These calculated values have been blurred a little, so none is exact.

What does approximate r2SCAN+rVV10 with HSE06 band edges give for the CBO (film relative to the substrate) of Cu2O(111) grown on CaCrO4(110)? about 1.27 eV.
The entry for a LaOBr/YOBr van der Waals heterostructure (remark: this method failed a lab check: barrier for holes) records the approximate r2SCAN+rVV10 with HSE06 band edges VBO (bottom layer relative to the top layer) as about -0.03 eV.
For the pairing energy (> 0 is attractive) for (Ti_{Hf}–V_{Hf})′′′′ from Ti_{Hf}× + V_{Hf}′′′′ for a vacancy–Ti defect pair (V_{Hf}–Ti_{Hf}) in baddeleyite-type hafnium dioxide (remark: Ti_Hf–v_Hf(-4) may not be converged; Ti_Hf–v_Hf can rearrange into a lower defect; v_Hf(-4) may not be converged), the approximate DFT (r2SCAN) value is about 0.6 eV.
Using approximate DFT (r2SCAN), we find that the E_seg (relative to bulk Si0.5Ge0.5) for the Si0.5Ge0.5/Si(111) heterojunction with Li incorporated interstitially at the interface (areal density 0.65 × 10¹⁴ cm⁻²) (remark: the alloy is an ordered stand-in) is about 0.1 eV.
Result for amorphous Nb0.8Ga0.2O2.3 on Si (remark: a learned potential made the glass; this method failed its lab check), approximate r2SCAN with hybrid band edges level, hole barrier height: 4.2 eV.
Approximate HSE06 + spin-orbit coupling predicts the VBO (first layer relative to the second layer) for CdSe0.75Te0.25/AlSb on CdSe0.75Te0.25(110) to be -0.78 eV.
With the approximate hybrid DFT (HSE06) functional, the pairing energy (> 0 is attractive) for neutral pair from neutral constituents for N on O's site next to S on O's site in monoclinic HfO2 (P21/c) (remark: a level of N_O–S_O may be missing) works out to 0.76 eV.
The table lists the approximate DFT (r2SCAN) E_seg (from bulk Si) for Te in place of Ge or Si at the interface of Si0.5Ge0.5 on Si(111) (1.95×10¹⁴ per cm²) (remark: the alloy is an ordered stand-in) as about -0.09 eV.
Using approximate DFT (r2SCAN), we find that the maximum E_saddle among steps that move the dopant for migration of the S_{O}–V_{O} pair in zinc(II) oxide (q=0) (remark: In r2SCAN, at the highest saddle, a mostly filled level lies 0.18 eV above the host's conduction edge, so with that method's gap the defect may not hold this charge there) is about 2.14 eV.
Approximate DFT (r2SCAN) puts the migration barrier in all three dimensions for K_{i} diffusion in diamond-cubic carbon (Fd-3m, q=+1) at 2.27 eV.
For F on O's site next to P on Ge's site in α-quartz GeO2 (P3121) (remark: F_O–P_Ge(0) has rearranged away from the named sites), the pairing energy (> 0 is attractive) for neutral pair from neutral constituents at the approximate hybrid DFT (HSE06) level of theory is about 2.21 eV.
The predicted p-type Schottky barrier for the interface between In3Ta and a-HfO2 (remark: a learned potential made the glass; doubtful), using approximate r2SCAN with HSE06 band edges, is about 4.30 eV.
The approximate r2SCAN+rVV10 with HSE06 band edges result for the VBO (bottom layer relative to the top layer) of WS2 on ZrS2 (remark: this method failed a lab check: barrier for holes) is -1.3 eV.
Going by approximate r2SCAN (VASP, unrelaxed, k points: 4, spin orbit: False), the E_seg (bulk → site) for substitutional Sn on Si site 3 of plane 3, with 4 Si nearest neighbors, in sample 4 of an amorphous Ni0.50Si0.50 contact to Si should be about -0.15 eV.
Turning to BiClTe on MgPSe3 (remark: this method failed a lab check: barrier for holes), the approximate r2SCAN+rVV10 with HSE06 band edges VBO (bottom layer relative to the top layer) amounts to -0.61 eV.
The approximate dielectric-dependent hybrid + spin-orbit coupling data give the VBO (first layer relative to the second layer) for the junction between SrTiO3 and NaSb0.75Ta0.25O3 on NaTa0.25Sb0.75O3(001) as about 1.2 eV.
The approximate DFT (r2SCAN) prediction for the segregation energy normalized by the number of defects of a Σ27(115) CSL boundary in copper with interstitial C in void 1 and C substituted for the loosely packed Cu atom in the 2-fold cell is -0.84 eV.
The approximate DFT (r2SCAN) functional places the E_rel (lowest found at r = 4.77 Å, q = 0, zero at the nearest pair) for a La–F defect pair (La_{Hf}–F_{O}) in ordered Hf0.5Zr0.5O2 (Pc, ordered alloy) at about 0.04 eV.
